Values estimated by a neural network for known or invented materials (not simulated directly).

With an ML model of a learned potential, we obtain for amorphous Sb72Mg16Al12 oxynitride with 12% N a ρ of 4.67 g/cm^3. With ML-r²SCAN+rVV10, we obtain for a film of SiC₂N₄(110) [Pn3̄m] on BaTe(100) [Fm3̄m] (remark: this method failed a lab check) an interfacial work of separation of 0.36 J/m2. With ML-r2SCAN, we obtain for RhGe on Si(110), with segregated In an interface energy E_int of 0.45 J/m2. With ML-r²SCAN with HSE06 band edges, we obtain for a P-for-Si substitution (PSi) in TiFeRuSi (titanium iron ruthenium silicide) (F4̄3m, cubic) (in the growth that favours it most) (remark: further charges may be stable) a formation energy with the Fermi level at midgap of 1.81 eV.